Estimates for ideal, clean interfaces

compound & method & remark & work of separation W$_{sep}$ [J/m²] \\
\hline
Cu$_3$Au(111) (Pm$\bar{3}$m)/CsS(010) (Immm) interface & ML-predicted r2SCAN+rVV10 & this method failed a lab check: work of separation & 0.8 \\
PtSe$_2$(0001) (P$\bar{3}$m1)/TaO$_2$(101) (P4$_2$/mnm) interface & ML-predicted r2SCAN+rVV10 & - & 0.8 \\
V(110) bonded to PtSi(111) (MnP type) & ML-predicted r2SCAN+rVV10 & this method has passed no lab check, and failed one on pairs that react & 4.25 \\
I41md TaP(001) on P63mc CdSe(11-20) & ML-predicted r2SCAN+rVV10 & this method failed a lab check: work of separation & 2.38 \\
R-3m HgIn(10-14) on R-3m Ti8C5(01-15) & ML-predicted r2SCAN+rVV10 & - & 2.3 \\
Pb(111) on TiSi(001) (FeB structure) & ML-predicted r2SCAN+rVV10 & this method has passed no lab check, and failed one on pairs that react & 1.41 \\
Gd$_2$BiO$_2$(001) (I4/mmm)/NiSb(10$\bar{1}$0) (P6$_3$/mmc) interface & ML-predicted r2SCAN+rVV10 & - & 2.22 \\
HfTe$_2$(0001) (P$\bar{3}$m1)/MoTe$_2$(0001) (P6$_3$/mmc) interface & ML-predicted r2SCAN+rVV10 & this method failed a lab check: work of separation & 0.28 \\